Surrogate-model predictions

compound & functional & remark & result \\
\hline
platinum digermanide (010) (Pnnm) on top of zirconium tritelluride (001) (P2_1/m) & ML-estimated r2SCAN+rVV10 & - & work of interfacial separation 0.83 J/m² \\
tungsten(111) (Im-3m) on top of CoPt(101) (P4/mmm) & ML-estimated r2SCAN+rVV10 & - & work of interfacial separation 4.76 J/m² \\
Fd-3m NdMg2(100) on I-42d CdSiAs2(101) & ML-estimated r2SCAN+rVV10 & this method failed a lab check: work of separation & work of interfacial separation 1.8 J/m² \\
LiTl(100) (Pm-3m) on top of magnesium silicon nitride (010) (Pna2_1) & ML-estimated r2SCAN+rVV10 & this method failed a lab check: work of separation & work of interfacial separation 1.18 J/m² \\
P-6m2 MoP(0001) on Pm-3m TmIn3(100) & ML-estimated r2SCAN+rVV10 & - & work of interfacial separation 3.44 J/m² \\
titanium disilicide (111) (Fddd) on top of TaRu(101) (P4/mmm) & ML-estimated r2SCAN+rVV10 & - & work of interfacial separation 3.79 J/m² \\
I4/mmm WSi2(101) on Pbam Ru5Si3(110) & ML-estimated r2SCAN+rVV10 & - & work of interfacial separation 4.31 J/m² \\
SrPd5(10-10) (P6/mmm) on top of MgPSe3(0001) (R-3) & ML-estimated r2SCAN+rVV10 & this method failed a lab check: work of separation & work of interfacial separation 1.14 J/m² \\
copper aluminum oxide (01-12) (R-3m) on top of carbon(100) (Fd-3m) & ML-estimated r2SCAN+rVV10 & - & work of interfacial separation 2.58 J/m² \\
aluminum(110) (Fm-3m) on top of actinium(100) (Fm-3m) & ML-estimated r2SCAN+rVV10 & - & work of interfacial separation 2.14 J/m² \\
I41md TaAs(001) on Fm-3m Pb(100) & ML-estimated r2SCAN+rVV10 & - & work of interfacial separation 0.9 J/m² \\
MgAg(100) (Pm-3m) on top of manganese(II) fluoride (100) (P4_2/mnm) & ML-estimated r2SCAN+rVV10 & this method failed a lab check: work of separation & work of interfacial separation 1.47 J/m² \\
manganese dioxide (100) (P4_2/mnm) on top of lead sulfide (100) (Fm-3m) & ML-estimated r2SCAN+rVV10 & - & work of interfacial separation 0.84 J/m² \\
Hf2Ge(211) (I4/mcm) on top of neodymium monosulfide (100) (Fm-3m) & ML-estimated r2SCAN+rVV10 & - & work of interfacial separation 1.51 J/m² \\
Fd-3m LaPt2(111) on R-3m Sb2Te3(0001) & ML-estimated r2SCAN+rVV10 & this method failed a lab check: work of separation & work of interfacial separation 1.55 J/m² \\
CoSn(0001) (P6/mmm) on top of TbMg(100) (Pm-3m) & ML-estimated r2SCAN+rVV10 & - & work of interfacial separation 3.39 J/m² \\
P63/mmc Sr(10-11) on R-3m RbLuSe2(10-11) & ML-estimated r2SCAN+rVV10 & this method failed a lab check: work of separation & work of interfacial separation 0.49 J/m² \\
niobium nitride (10-10) (P-6m2) on top of niobium diselenide (0001) (P6_3/mmc) & ML-estimated r2SCAN+rVV10 & - & work of interfacial separation 0.64 J/m² \\
HfSiS(001) (P4/nmm) on top of pentaniobium trisilicide (110) (I4/mcm) & ML-estimated r2SCAN+rVV10 & - & work of interfacial separation 2.19 J/m² \\
gadolinium antimonide (100) (Fm-3m) on top of Hg3S2Cl2(100) (I2_13) & ML-estimated r2SCAN+rVV10 & this method failed a lab check: work of separation & work of interfacial separation 1.43 J/m² \\
magnesium(0001)/Sn-terminated strontium stannate (010) & ML-estimated r2SCAN+rVV10 & this method failed a lab check: a work of adhesion's change between two substrates & work of separation (WoS) 2.53 J/m² \\
Ta2GaC(0001) (P6_3/mmc) on top of Sc5Ge3(0001) (P6_3/mcm) & ML-estimated r2SCAN+rVV10 & - & work of interfacial separation 3.77 J/m² \\
Y2BiO2(001) (I4/mmm) on top of PtTe(0001) (R-3m) & ML-estimated r2SCAN+rVV10 & - & work of interfacial separation 2.04 J/m² \\
nickel monoaluminide (110)/lead(II) oxide (001) & ML-estimated r2SCAN+rVV10 & this method failed a lab check: a work of adhesion's change between two substrates & work of separation (WoS) 0.56 J/m² \\
holmium arsenide (100) (Fm-3m) on top of strontium oxide (100) (Fm-3m) & ML-estimated r2SCAN+rVV10 & this method failed a lab check: work of separation & work of interfacial separation 0.68 J/m² \\
molybdenum diphosphide (010) (Cmc2_1) on top of barium hexafluorotitanate (11-20) (R-3m) & ML-estimated r2SCAN+rVV10 & this method failed a lab check: work of separation & work of interfacial separation 0.21 J/m² \\
copper(001)/magnesium fluoride (100) & ML-estimated r2SCAN+rVV10 & this method failed a lab check: a work of adhesion's change between two substrates & work of separation (WoS) 0.36 J/m² \\
Ti2GaN(0001) (P6_3/mmc) on top of YCo5(0001) (P6/mmm) & ML-estimated r2SCAN+rVV10 & - & work of interfacial separation 5.19 J/m² \\
Mn2Au(001) (I4/mmm) on top of silica(01-11) (P3_221) & ML-estimated r2SCAN+rVV10 & this method failed a lab check: work of separation & work of interfacial separation 2.07 J/m² \\
aluminum(111)/yttrium fluoride (010) & ML-estimated r2SCAN+rVV10 & this method failed a lab check: a work of adhesion's change between two substrates & work of separation (WoS) 0.26 J/m² \\
tantalum diantimonide (20-1) (C2/m) on top of Cs2HgO2(110) (I4/mmm) & ML-estimated r2SCAN+rVV10 & this method failed a lab check: work of separation & work of interfacial separation 0.42 J/m² \\
AlGaN2(100) (Pmc2_1) [wurtzite (11-20)] on top of rubidium selenide (111) (Fm-3m) & ML-estimated r2SCAN+rVV10 & - & work of interfacial separation 0.33 J/m² \\